# Estimates from a network trained on simulations for materials that may not exist

1. Zr2SnSe6 in P-31m: ML-r2SCANh static k value 31
2. RbAsF6 in R-3: ML-r2SCAN meta-GGA static k value 4.6
3. Ca3S2O3F3 in Pbcn: ML-r2SCAN meta-GGA static k value 8
4. Ba2LaCu2NbO8 in P4/mmm: ML-r2SCAN and HSE06 static k value 40
5. BaNb2O6 in Pbam: ML-r2SCAN meta-GGA static k value 71
6. Cr4BaSb2O12 in I4/m, no. 87: ML-r2SCAN+U and HSE06 static k value 11
7. Mg3Si5I6 in R3, no. 146: ML-r2SCANh static k value 8
8. Cr2K3Cl9 in P6_3/mmc, no. 194: ML-r2SCAN+U+rVV10 and HSE06 static k value 6.4
9. strontium magnesium disilicate in C2/c, no. 15: ML-r2SCAN meta-GGA static k value 8
10. Al5As3Se3 in Pmm2: ML-r2SCAN and r2SCAN+rVV10 static k value 9
11. Be2LiBO4 in I-4, no. 82: ML-r2SCAN meta-GGA static k value 7
12. K4O2Cl2 in I4/mmm, no. 139: ML-HSE06 hybrid DFT static k value 6.3
13. ScPaSeS3 in I-42m: ML-HSEsol static k value 31
14. BaAg2SiTeS3 in P1: ML-r2SCAN and r2SCAN+rVV10 static k value 12
15. Bi3Ni6Al4BO21 in P-1, no. 2: ML-r2SCAN+U, with HSE06's ε∞ static k value 11
16. Ga2S3 in P21/m: ML-r2SCAN meta-GGA static k value 9